Surrogate-model predictions

La₄Ti₃O₁₂ (0001) [R3̄] covered by Pd₅B₂ (100) [C2/c] by ML-r2SCAN+rVV10 (remark: this method failed a lab check: work of separation) => work of separation (WoS) 1.53 J/m2
Ta₂B (101) [I4/mcm] covered by HgPo (110) [Fm3̄m] by ML-r2SCAN+rVV10 => work of separation (WoS) 2.69 J/m2
BaTiSi₃O₉ (0001) [P6̄c2] covered by DyH₂ (111) [Fm3̄m] by ML-r2SCAN+rVV10 (remark: this method failed a lab check: work of separation) => work of separation (WoS) 1.84 J/m2
RbDyO₂ (0001) [R3̄m] covered by Ru (0001) [P6₃/mmc] by ML-r2SCAN+rVV10 (remark: this method failed a lab check: work of separation) => work of separation (WoS) 0.44 J/m2
ScCl₃ (0001) [R3̄] covered by Tm (0001) [P6₃/mmc] by ML-r2SCAN+rVV10 (remark: this method failed a lab check: work of separation) => work of separation (WoS) 0.88 J/m2
Ra (110) [Im3̄m] covered by ZrW₂ (110) [Fd3̄m] by ML-r2SCAN+rVV10 => work of separation (WoS) 1.92 J/m2
K₂MgH₄ (001) [I4/mmm] covered by NiB (111) [Cmcm] by ML-r2SCAN+rVV10 (remark: this method failed a lab check: work of separation) => work of separation (WoS) 0.67 J/m2
Ta₂N (0001) [P3̄1m] covered by TbMg (100) [Pm3̄m] by ML-r2SCAN+rVV10 => work of separation (WoS) 3.67 J/m2